Machine-learning estimates, not calculations

At the surrogate r2SCAN level, Si-vacancy-assisted migration of Si-site Pt in C54 TiSi2 [Fddd] shows a migration barrier of 1.36 eV.